Q: What does ML-r2SCAN+rVV10 give for orthorhombic Nb3B4(101) on WC-type MoP(10-11) (remark: this method failed a lab check)?
A: The work per unit area to separate the interface into two free surfaces is 4.36 J m-2.

Q: What does ML-r2SCAN+rVV10 give for Pbam Y4C5(100) on Fm-3m NaCl(110), fit 3 (remark: this method failed a lab check)?
A: The work per unit area to separate the interface into two free surfaces is 0.61 J m-2.

Task: estimate the ML-r2SCAN+rVV10 result for Pna21 CdP2(110) on Fm-3m MgO(100), fit 2 (remark: this method failed a lab check).
Answer: work per unit area to separate the interface into two free surfaces 0.44 J m-2

Task: estimate the ML-r2SCAN+rVV10 result for tetragonal NiF2(100) on cubic LaAlO3(110) (remark: this method failed a lab check).
Answer: work per unit area to separate the interface into two free surfaces 2.01 J m-2

Task: estimate the ML-r2SCAN+rVV10 result for chalcopyrite MgGeAs2(001) on tetragonal Ba3In2O6(001) (remark: this method failed a lab check).
Answer: work per unit area to separate the interface into two free surfaces 1.00 J m-2

Task: estimate the ML-r2SCAN+rVV10 result for hexagonal Ru(10-11) on wurtzite-derived Mg2PN3(100) (remark: this method failed a lab check).
Answer: work per unit area to separate the interface into two free surfaces 1.87 J m-2

Task: estimate the ML-r2SCAN+rVV10 result for fcc Pt(111) on monoclinic Nb2Se(001) (remark: this method failed a lab check).
Answer: work per unit area to separate the interface into two free surfaces 2.50 J m-2

Q: What does ML-r2SCAN+rVV10 give for hexagonal WB2(0001) on rhombohedral Sr3P2O8(0001) (remark: this method failed a lab check)?
A: The work per unit area to separate the interface into two free surfaces is 0.69 J m-2.

Q: What does ML-r2SCAN+rVV10 give for Fm-3m Ag(111) on Fm-3m Fe3Si(111) (remark: this method failed a lab check)?
A: The work per unit area to separate the interface into two free surfaces is 2.62 J m-2.

Q: What does ML-r2SCAN+rVV10 give for zinc-blende ZnTe(110) on cubic La2O3(110) (remark: this method failed a lab check)?
A: The work per unit area to separate the interface into two free surfaces is 0.73 J m-2.

Q: What does ML-r2SCAN+rVV10 give for rhombohedral As(0001) on fluorite-type PtIn2(110) (remark: this method failed a lab check)?
A: The work per unit area to separate the interface into two free surfaces is 0.78 J m-2.

Q: What does ML-r2SCAN+rVV10 give for Ibam Ba2ZnAs2(010) on Pn-3m Cu2O(110) (remark: this method failed a lab check)?
A: The work per unit area to separate the interface into two free surfaces is 1.65 J m-2.

Task: estimate the ML-r2SCAN+rVV10 result for orthorhombic Co2Si(001) on orthorhombic Fe3C(010) (remark: this method failed a lab check).
Answer: work per unit area to separate the interface into two free surfaces 4.54 J m-2

Task: estimate the ML-r2SCAN+rVV10 result for Fm-3m LaS(100) on P-1 Ca2V2O7(001) (remark: this method failed a lab check).
Answer: work per unit area to separate the interface into two free surfaces 1.31 J m-2

Task: estimate the ML-r2SCAN+rVV10 result for P21/c MoO2(010) on P42/nmc ZrO2(101) (remark: this method failed a lab check).
Answer: work per unit area to separate the interface into two free surfaces 1.78 J m-2

Task: estimate the ML-r2SCAN+rVV10 result for cubic K2O(111) on orthorhombic SrZnO2(001) (remark: this method failed a lab check).
Answer: work per unit area to separate the interface into two free surfaces 0.51 J m-2

Q: What does ML-r2SCAN+rVV10 give for tetragonal VNi3(001) on monoclinic As2Se3(010) (remark: this method failed a lab check)?
A: The work per unit area to separate the interface into two free surfaces is 2.76 J m-2.

Q: What does ML-r2SCAN+rVV10 give for Pnma GeSe(001) on F-43m BAs(110) (remark: this method failed a lab check)?
A: The work per unit area to separate the interface into two free surfaces is 0.76 J m-2.

Task: estimate the ML-r2SCAN+rVV10 result for Fdd2 Sr3P4(010) on Fm-3m GeTe(100) (remark: this method failed a lab check).
Answer: work per unit area to separate the interface into two free surfaces 0.75 J m-2

Q: What does ML-r2SCAN+rVV10 give for tetragonal NbP(103) on body-centered tetragonal In(101) (remark: this method failed a lab check)?
A: The work per unit area to separate the interface into two free surfaces is 1.46 J m-2.

Q: What does ML-r2SCAN+rVV10 give for hexagonal YGa2(10-11) on cubic Ge(100), lattice match 2 (remark: this method failed a lab check)?
A: The work per unit area to separate the interface into two free surfaces is 1.79 J m-2.

Q: What does ML-r2SCAN+rVV10 give for tetragonal Sn(100) on orthorhombic Sr2Si(001) (remark: this method failed a lab check)?
A: The work per unit area to separate the interface into two free surfaces is 1.27 J m-2.

Q: What does ML-r2SCAN+rVV10 give for tetragonal Ba3In2O6(001) on cubic GaSb(100) (remark: this method failed a lab check)?
A: The work per unit area to separate the interface into two free surfaces is 0.94 J m-2.

Task: estimate the ML-r2SCAN+rVV10 result for Pnma CaSnO3(100) on P63/mmc MoSe2(0001), fit 2 (remark: this method failed a lab check).
Answer: work per unit area to separate the interface into two free surfaces 0.39 J m-2